## La0.5Y0.5ScO3/Ba0.5Sr0.5Zr0.5Ge0.5O3 on SrHfO3(001)
an ML model of a dielectric-dependent hybrid + SOC results
remark: this method failed a lab check
conduction-band offset (second layer minus the first layer): -0.3 eV

## LaAl<sub>x</sub>Lu<sub>1−x</sub>O<sub>3</sub> (x = 0.25)/LaGaO<sub>3</sub> on LaGa<sub>0.5</sub>Sc<sub>0.5</sub>O<sub>3</sub>(001)
an ML model of a dielectric-dependent hybrid + SOC results
remark: this method failed a lab check
conduction-band offset (second layer minus the first layer): -1.3 eV

## K0.5Ag0.5TaO3/NaTaO3 on K0.5Ag0.5TaO3(001)
an ML model of a dielectric-dependent hybrid + SOC results
remark: this method failed a lab check
conduction-band offset (second layer minus the first layer): 0.3 eV

## β-(Al<sub>x</sub>In<sub>1−x</sub>)<sub>2</sub>O<sub>3</sub> (x = 0.75)/β-(Al<sub>x</sub>Ga<sub>1−x</sub>)<sub>2</sub>O<sub>3</sub> (x = 0.25) on β-Ga<sub>2</sub>O<sub>3</sub>(010)
an ML model of a dielectric-dependent hybrid + SOC results
remark: this method failed a lab check
conduction-band offset (second layer minus the first layer): -0.3 eV